Machine-learning estimates for real and hypothetical materials:

We ran ML-HSE06 on F1 O4 Sr2 V1 (Pbcm) and found that its estimated band-gap energy is 5.5 eV.
We ran ML-r2SCAN with HSE06 band edges on a MoAl5/InAlP2(001) Schottky contact (remark: this method failed a lab check) and found that its ΦBn is 1.0 eV.
When Bi(0001) on Sr-ended SrHfO3(010) (orthorhombic perovskite structure) is calculated with ML-r2SCAN+rVV10 with HSE06 band edges, the ΦBn is 3.6 eV.
We ran ML-r2SCAN+rVV10 on amorphous Ti42Hf33Al25 oxide (remark: a learned potential made the glass) and found that its elastic modulus (E) is 140 GPa.
When α-Ta(110) on monoclinic ZrS3(001) is calculated with ML-r2SCAN+rVV10 with HSE06 band edges (remark: this method failed a lab check), the ΦBn is 0.0 eV.
When Al on Bi's site in Bi2Mo3O12 (P21/c) is calculated with an ML model of the study of a defect (r2SCAN, against HSE06's band edges) (remark: further charges may be stable), the defect formation energy for a midgap Fermi level, minimized over the allowed atomic chemical potentials is 1.7 eV.
When the (011) face of Al3 Na1 S5 (P212121) is calculated with ML-r2SCAN, the E_vac − E_VBM is 5.7 eV.
We ran ML-r2SCAN on Pd1 Ru1 Si1 (Pnma) and found that its resistivity ρ at 300 K is 46 μΩ cm.
When the (110) face of O8 Sn4 Ta1 Tl1 (Cmmm) (from the bulk band edges) is calculated with ML-r2SCAN, the E_vac − E_VBM is 4.9 eV.
We ran ML-r2SCAN+U+rVV10 on the (0001) surface of Y3FeO6 (R-3) and found that its E_vac − E_VBM is 4.7 eV.
When a Se_Ge center in Ge1 Na2 Se3 (P21/c) is calculated with ML-r2SCAN+rVV10 with HSE06 band edges (remark: further charges may be stable), the acceptor level (0/1−) above Ev is 1.7 eV.
When two-layer MoCdSO6 is calculated with ML-r2SCAN+rVV10 (remark: this method failed a lab check), the separation energy per unit area is 0.45 J/m2.
When Li3GeTeSe2 (Pnma) is calculated with ML-r2SCAN+rVV10, the electron band mass is 0.7 m_e.
When the interchange of one Au atom and one V atom in Au3 V1 (Immm) (charge: 0) is calculated with ML-r2SCAN, the energy required to interchange two atoms on nearby lattice sites is 0.8 eV.
When Cd2 P1 Sb3 Sn2 (C2) is calculated with ML-HSE06 with spin-orbit coupling where it matters, averaged at 300 K, over all directions, the average effective mass of holes with the HSE06 hybrid functional is 0.24 m_e.
When a Nb_Y center in O7 S3 Si2 Y4 (I41/amd) (in the growth regime where the defect forms most readily) is calculated with ML-r2SCAN with HSE06 band edges (remark: further charges may be stable), the formation energy with the Fermi level at midgap is 2.1 eV.